Estimates for ideal, clean interfaces

W5Si3(110) (I4/mcm) grown on CaBr2(110) (Pnnm) | estimated r2SCAN+rVV10 (remark: this method failed a lab check: work of separation) | interface separation energy 0.61 J/m²
NdHg(110) (Pm-3m) grown on Si(100) (Fd-3m) | estimated r2SCAN+rVV10 (remark: this method failed a lab check: work of separation) | interface separation energy 2.13 J/m²
P6/mmm LaCu2(10-11) on P63/mmc BaAgP(11-20) | estimated r2SCAN+rVV10 (remark: this method failed a lab check: work of separation) | interface separation energy 1.49 J/m²
ScGe2(010) (Cmcm) grown on RbLuO2(0001) (R-3m) | estimated r2SCAN+rVV10 (remark: this method failed a lab check: work of separation) | interface separation energy 0.54 J/m²
Y2BiO2(101) (I4/mmm) grown on Zn2PN3(100) (Cmc21) | estimated r2SCAN+rVV10 (remark: this method failed a lab check: work of separation) | interface separation energy 1.51 J/m²
Al(111) (Fm-3m) grown on ThTe(110) (Pm-3m) | estimated r2SCAN+rVV10 | interface separation energy 1.58 J/m²
Fd-3m ZrMo2(111) on Pnma SrCaSn(100) | estimated r2SCAN+rVV10 (remark: this method failed a lab check: work of separation) | interface separation energy 1.92 J/m²
SmSI(0001) (R-3m) grown on NaCl(110) (Fm-3m) | estimated r2SCAN+rVV10 | interface separation energy 0.19 J/m²
Ru(10-11) (P63/mmc) grown on HfIr3(111) (Pm-3m) | estimated r2SCAN+rVV10 | interface separation energy 5.85 J/m²
Tl(0001) on YF3(010) (β-YF3 structure) | estimated r2SCAN+rVV10 (remark: this method failed a lab check: a work of adhesion's change between two substrates) | work of interfacial separation per unit area 0.31 J/m²
TmTl(110) (Pm-3m) grown on Au(111) (Fm-3m) | estimated r2SCAN+rVV10 | interface separation energy 2.61 J/m²
BaTe(100) (Fm-3m) grown on BaGeF6(10-10) (R-3m) | estimated r2SCAN+rVV10 | interface separation energy 0.35 J/m²
PdTe(10-10) (P63/mmc) grown on ZrGe2(021) (Cmcm) | estimated r2SCAN+rVV10 | interface separation energy 1.2 J/m²
CaZn2P2(0001) (P-3m1) grown on LiF(100) (Fm-3m) | estimated r2SCAN+rVV10 | interface separation energy 0.41 J/m²
ZrMo2(100) (Fd-3m) grown on Cu2CdGeTe4(001) (I-42m) | estimated r2SCAN+rVV10 (remark: this method failed a lab check: work of separation) | interface separation energy 3.02 J/m²
P63/mmc Hf(10-10) on Pnma Li3PO4(100) | estimated r2SCAN+rVV10 (remark: this method failed a lab check: work of separation) | interface separation energy 1.85 J/m²
Zr5Si3(10-11) (P63/mcm) grown on Sr2NBr(10-14) (R-3m) | estimated r2SCAN+rVV10 (remark: this method failed a lab check: work of separation) | interface separation energy 1.68 J/m²
YRh2(110) (Fd-3m) grown on NbAs(001) (I41md) | estimated r2SCAN+rVV10 | interface separation energy 4.18 J/m²
WN(10-10) (P-6m2) grown on LiCl(100) (Fm-3m) | estimated r2SCAN+rVV10 (remark: this method failed a lab check: work of separation) | interface separation energy 0.27 J/m²
Pnma SrCaSn(100) on I41/amd GdVO4(110) | estimated r2SCAN+rVV10 | interface separation energy 1.07 J/m²
ZrTe2(0001) (P-3m1) grown on InPS4(100) (I-4) | estimated r2SCAN+rVV10 (remark: this method failed a lab check: work of separation) | interface separation energy 0.17 J/m²
Rh(001) in contact with Ti-ended Ti2AlC(0001) | estimated r2SCAN+rVV10 (remark: this method has passed no lab check, and failed one on pairs that react) | work of interfacial separation per unit area 6.51 J/m²
Ti2AlN(0001) (P63/mmc) grown on Na3P(10-10) (P63/mmc) | estimated r2SCAN+rVV10 (remark: this method failed a lab check: work of separation) | interface separation energy 1.51 J/m²
P-3m1 SiTe2(0001) on Pm-3m CoAl(110) | estimated r2SCAN+rVV10 | interface separation energy 1.64 J/m²